| Compound | Space group | System | Method | Remark | Result |
|---|---|---|---|---|---|
| Co<sub>10</sub>Zn<sub>2</sub>Ti<sub>3</sub>Mg<sub>5</sub> | Cm | - | ML-r2SCAN meta-GGA | - | compression modulus 112 GPa |
| Zn<sub>2</sub>HgBa<sub>2</sub>Se<sub>5</sub> | P-1 | - | ML-r2SCAN meta-GGA | - | clamped-ion permittivity ε<sub>∞</sub> computed with the r2SCAN functional 6.36 |
| Al(001)/rhombohedral perovskite-structured LaAlO<sub>3</sub>(10−10) | - | - | ML-r²SCAN+rVV10 with HSE06 band edges | - | n-type SBH 1.31 eV |
| BaSnS<sub>2</sub>O<sub>8</sub> | P-3 | - | ML-r2SCAN meta-GGA | without LO-TO splitting | highest phonon wavenumber at q = 0 (without LO–TO splitting) 1188 cm⁻¹ |
| AlAsP (P content 56.25%)/InGaP (In content 43.75%) heterojunction, (001) orientation, at the in-plane lattice constant of GaSb | - | - | ML-HSE06 + spin-orbit coupling | this method failed a lab check | valence-band edge of AlAs<sub>0.4375</sub>P<sub>0.5625</sub> above that of In<sub>0.4375</sub>Ga<sub>0.5625</sub>P -0.22 eV |
| Rb<sub>3</sub>BAs<sub>2</sub> | Immm | temperature: 300 | ML-r²SCAN+rVV10 | - | isotopically pure average lattice thermal conductivity at room temperature (r2SCAN, BTE) 0.60 W/mK |
| 65.9SiO<sub>2</sub>·25.9MgO·8.1P<sub>2</sub>O<sub>5</sub> glass | - | - | ML-r²SCAN+rVV10 | a learned potential made the glass | energy of formation -2.88 eV per atom |
| MnCrWTa | F-43m | - | ML-r2SCAN meta-GGA | - | ΔH<sub>f</sub> 0.06 eV per atom |
| Al<sub>6</sub>As<sub>4</sub>O<sub>15</sub> | C2/c | (13-3) slab | ML-r2SCAN meta-GGA | - | surface formation energy 0.84 J m-2 |
| Mn3Fe | Immm | (112) surface | ML-r2SCAN meta-GGA | - | work function 4.57 eV |
| Ti<sub>7</sub>Cs<sub>2</sub> | P-3m1 | - | ML-r²SCAN+rVV10 | - | ΔH<sub>f</sub> 0.23 eV per atom |
| Si<sub>0.53</sub>K<sub>0.34</sub>Ba<sub>0.13</sub>O<sub>0.767</sub>N<sub>0.395</sub> glass | - | - | ML-r²SCAN+rVV10 | a learned potential made the glass | density ρ 3.19 g/cm³ |
| Ga<sub>3</sub>CuP<sub>2</sub>Te<sub>2</sub> | P-4m2 | - | ML-r2SCAN meta-GGA | - | low-frequency dielectric constant 12.7 |
| BAs(110)/CsBr(110) heterojunction | - | - | ML-r²SCAN+rVV10 with HSE06 band edges | - | valence-band edge of BAs above that of CsBr 1.10 eV |
| amorphous Zr84Si16 oxide | - | - | ML-r²SCAN+rVV10 | a learned potential made the glass | energy of formation -3.55 eV per atom |
| manganese(II) oxide | I4/mmm | S<sub>O</sub> center, under the most favorable growth conditions for the defect | ML-r²SCAN with HSE06 band edges | further charges may be stable | defect formation energy E^f for a mid-gap Fermi level 1.88 eV |
| glassy Zr<sub>38</sub>Ni<sub>27</sub>Ti<sub>15</sub>P<sub>20</sub> | - | - | ML-r2SCAN meta-GGA | a learned potential made the glass | density ρ 6.45 g/cm³ |
| 35.3Ta<sub>2</sub>O<sub>5</sub>·49.6SiO<sub>2</sub>·15Y<sub>2</sub>O<sub>3</sub> glass | - | - | ML-r2SCAN meta-GGA | a learned potential made the glass | predicted band gap including tail states 3.91 eV |
| SiGe (Ge content 40.625%)/Si heterojunction, (110) orientation, at the in-plane lattice constant of Ge | - | - | ML-HSE06 + spin-orbit coupling | this method failed a lab check | valence-band edge of Si<sub>0.59375</sub>Ge<sub>0.40625</sub> above that of Si 0.21 eV |
| Mg<sub>3</sub>Rb<sub>4</sub>Cl<sub>10</sub> | Pma2 | - | ML-r²SCAN+rVV10 | - | m<sub>e</sub>* 0.45 m_0 |
| Pt<sub>6</sub>Th<sub>2</sub>B | Fm-3m | (111) slab | ML-r2SCAN meta-GGA | - | work function 4.23 eV |
| AuAgRhTa | Pmmm | - | ML-r2SCAN meta-GGA | - | compression modulus 193 GPa |
| 46La<sub>2</sub>O<sub>3</sub>·24.8ZrO<sub>2</sub>·21.9HfO<sub>2</sub>·7.3TiO<sub>2</sub> glass | - | - | ML-r²SCAN+rVV10 | a learned potential made the glass | density ρ 6.49 g/cm³ |
| HgSbO<sub>2</sub> | C2/m | (310) slab | ML-r2SCAN meta-GGA | - | surface formation energy 0.14 J m-2 |